Rough figures, taken from calculations and perturbed at random.

For a system consisting of the Cu(Ga)–In(Ga) pair in zinc-blende gallium arsenide (F-43m, no. 216), the approximate hybrid DFT (HSE06) binding energy of the complex for neutral defects (positive means attraction) is 0.0 eV.
We consider the Ga(Si)–Na(i) pair in α-quartz silica, for which the approximate hybrid DFT (HSE06) binding energy of the complex for neutral defects (positive means attraction) is 7.42 eV.
Density functional theory with approximate hybrid DFT (HSE06) puts the binding energy of the complex for neutral defects (positive means attraction) for the Cd(Ga)–H(i) pair in zinc-blende gallium phosphide at 2.29 eV.
For the binding energy of the complex for neutral defects (positive means attraction) of Be on Ga's site next to Sn on Ga's site in wurtzite GaN (P63mc), approximate hybrid DFT (HSE06) yields about 3.29 eV.
Entry for Al on Ge's site next to Si on Ge's site in α-quartz GeO2 (P3121): approximate hybrid DFT (HSE06) binding energy of the complex for neutral defects (positive means attraction) = 0.15 eV.
Checked the approximate hybrid DFT (HSE06) binding energy of the complex for neutral defects (positive means attraction) for the Y(Hf)–Li(i) pair in monoclinic hafnia and got about 4.78 eV.
Question: For the V(Sb)–H(i) pair in zinc-blende gallium antimonide (F-43m, no. 216) (remark: v_Sb–H_i can rearrange into a lower defect; v_Sb can rearrange into a lower defect), what is the binding energy of the complex for neutral defects (positive means attraction) in approximate hybrid DFT (HSE06)? Answer: about 2.0 eV.
The binding energy of the complex for neutral defects (positive means attraction) that approximate hybrid DFT (HSE06) assigns to the Mg(Si)–C(i) pair in 4H-silicon carbide (remark: Mg_Si–C_i can rearrange into a lower defect) is 3.1 eV.
With exchange and correlation described by approximate hybrid DFT (HSE06), the binding energy of the complex for neutral defects (positive means attraction) for the As(Ga)–H(i) pair in cubic gallium arsenide is about 2.0 eV.
The short answer is that the approximate hybrid DFT (HSE06) binding energy of the complex for neutral defects (positive means attraction) for the N(S)–Ti(Mo) pair in 2H-molybdenum disulphide (P63/mmc, no. 194) is about -0.63 eV.
In the approximate hybrid DFT (HSE06) description of P on Te's site next to a vacancy of Cd in zinc-blende CdTe (F-43m) (remark: the host may rearrange around P_Te–v_Cd(0); P_Te–v_Cd can rearrange into a lower defect), the binding energy of the complex for neutral defects (positive means attraction) is 1.22 eV.
Method: approximate hybrid DFT (HSE06); property: binding energy of the complex for neutral defects (positive means attraction); structure: Sc on Hf's site next to a vacancy of O in HfO2 (Pca21); value: 2.85 eV.
System: the B(Ge)–Sn(Ge) pair in zinc-blende SiGe (F-43m, no. 216, chemically ordered alloy) (remark: B_Ge–Sn_Ge(-1) can rearrange into a lower defect; Sn_Ge(0) can rearrange into a lower defect); functional: approximate hybrid DFT (HSE06); binding energy of the complex for neutral defects (positive means attraction): -0.2 eV.
For the Be(Ga)–Ga(Sb) pair in zinc-blende gallium antimonide (F-43m, no. 216) (remark: Ga_Sb(0) may not be converged), we find the approximate hybrid DFT (HSE06) binding energy of the complex for neutral defects (positive means attraction) to be 0.26 eV.
Method: approximate hybrid DFT (HSE06); property: binding energy of the complex for neutral defects (positive means attraction); structure: the Al(Mg)–Li(Mg) pair in rock-salt magnesium oxide; value: 6.35 eV.
Property: binding energy of the complex for neutral defects (positive means attraction); system: the Al(Si)–K(i) pair in alpha-quartz silica (P3221, no. 154); approximate hybrid DFT (HSE06) value: 7.41 eV.
